Machine-learning estimates, not calculations

At the estimated r2SCAN+rVV10 level, orthorhombic SrSn(010)/monoclinic ZrS3(001) (remark: this method failed a lab check: work of separation) shows a W_sep of 0.85 J/m2.